# Neural-network predictions for known or invented materials

Calculations on a-Ga0.91Sn0.09O1.545 with ML-r2SCAN+rVV10 (remark: a learned potential made the glass) yield an energy of formation of -1.97 eV atom⁻¹.
With ML-r2SCAN+rVV10, we obtain for amorphous Zn47Al23In17Hf13 oxide (remark: a learned potential made the glass) an energy of formation of -2.35 eV atom⁻¹.
Calculations on B19Fe77Ni4 metallic glass with ML-r²SCAN (remark: a learned potential made the glass) yield an energy of formation of 0.03 eV atom⁻¹.
Calculations on a-Al16In46Te38 with ML-r2SCAN+rVV10 (remark: a learned potential made the glass) yield an energy of formation of -0.25 eV atom⁻¹.
Calculations on a-ZnO-SiO2-Ga2O3-WO3 (33.5 mol% SiO2, 16.2 mol% WO3 and 15.6 mol% Ga2O3, balance ZnO) with ML-r2SCAN+rVV10 (remark: a learned potential made the glass) yield an energy of formation of -2.24 eV atom⁻¹.
Calculations on amorphous Sn58Ga22Nb13W7 oxide with ML-r2SCAN+rVV10 (remark: a learned potential made the glass) yield an energy of formation of -1.98 eV atom⁻¹.
With ML-r2SCAN+rVV10, we obtain for a-In5S19Se76 (remark: a learned potential made the glass) an energy of formation of 0.03 eV atom⁻¹.
Calculations on amorphous La97Hf3 oxynitride with 55% N with ML-r2SCAN+rVV10 (remark: a learned potential made the glass) yield an energy of formation of -2.35 eV atom⁻¹.
Calculations on amorphous Al2O3-doped ZrO2 (18.3 mol% Al2O3) with ML-r2SCAN+rVV10 (remark: a learned potential made the glass) yield an energy of formation of -3.54 eV atom⁻¹.
Calculations on a-As46Ge12Te42 with ML-r2SCAN+rVV10 (remark: a learned potential made the glass) yield an energy of formation of 0.10 eV atom⁻¹.
With ML-r²SCAN, we obtain for B10Ti15Zr75 metallic glass (remark: a learned potential made the glass) an energy of formation of 0.04 eV atom⁻¹.
Calculations on amorphous Ni71N29 at 2.589 g/cm³ with ML-r2SCAN+rVV10 (remark: a learned potential made the glass) yield an energy of formation of 0.27 eV atom⁻¹.